Task: estimate the ML-r2SCAN+rVV10 result for amorphous Ge0.45Zr0.26Ti0.21Nb0.08O2.04 (remark: a learned potential made the glass).
Answer: Young's modulus (Y) 84 GPa

Task: estimate the ML-r2SCAN+rVV10 result for amorphous titanium tungsten oxynitride (W/(Ti+W) = 0.45, N/(N+O) = 0.65) (remark: a learned potential made the glass).
Answer: Young's modulus (Y) 138 GPa

Q: What does ML-r2SCAN+rVV10 give for amorphous Si0.59Sr0.41O1.59 (remark: a learned potential made the glass)?
A: The Young's modulus (Y) is 63 GPa.

Task: estimate the ML-r2SCAN+rVV10 result for amorphous Si74Ta17N9 oxide (remark: a learned potential made the glass).
Answer: Young's modulus (Y) 69 GPa

Task: estimate the ML-r2SCAN+rVV10 result for amorphous Si0.84Zr0.16O2 (remark: a learned potential made the glass).
Answer: Young's modulus (Y) 66 GPa

Task: estimate the ML-r²SCAN result for Co0.47Ca0.45Si0.08 glass (remark: a learned potential made the glass; the modulus is about 15% above a fully relaxed glass's).
Answer: Young's modulus (Y) 40 GPa

Q: What does ML-r2SCAN+rVV10 give for amorphous Hf0.12C0.62H0.26 (2.226 g/cm3) (remark: a learned potential made the glass)?
A: The Young's modulus (Y) is 199 GPa.

Task: estimate the ML-r²SCAN result for amorphous Ni94Ta6 (remark: a learned potential made the glass; the modulus is about 15% above a fully relaxed glass's).
Answer: Young's modulus (Y) 135 GPa

Q: What does ML-r2SCAN+rVV10 give for amorphous Ta0.67Ti0.26La0.07O2.3 (remark: a learned potential made the glass)?
A: The Young's modulus (Y) is 95 GPa.

Q: What does ML-r2SCAN+rVV10 give for amorphous Sn83Ga8Al5In4 oxide (remark: a learned potential made the glass)?
A: The Young's modulus (Y) is 130 GPa.

Task: estimate the ML-r²SCAN result for amorphous Ca69B31 (remark: a learned potential made the glass; the modulus is about 15% above a fully relaxed glass's).
Answer: Young's modulus (Y) 23 GPa

Task: estimate the ML-r2SCAN+rVV10 result for amorphous Zr50Si41Nb9 oxide (remark: a learned potential made the glass).
Answer: Young's modulus (Y) 92 GPa

Q: What does ML-r²SCAN give for Co0.77Zr0.23 glass (remark: a learned potential made the glass; the modulus is about 15% above a fully relaxed glass's)?
A: The Young's modulus (Y) is 132 GPa.

Task: estimate the ML-r2SCAN+rVV10 result for amorphous Ni0.41C0.35N0.24 (2.538 g/cm3) (remark: a learned potential made the glass).
Answer: Young's modulus (Y) 198 GPa

Q: What does ML-r2SCAN+rVV10 give for amorphous Si–C–N (33 at.% Si, 50 at.% C and 17 at.% N, 3.125 g/cm3) (remark: a learned potential made the glass)?
A: The Young's modulus (Y) is 335 GPa.

Q: What does ML-r²SCAN give for amorphous W0.17B0.26N0.57 (remark: a learned potential made the glass; the modulus is about 15% above a fully relaxed glass's)?
A: The Young's modulus (Y) is 148 GPa.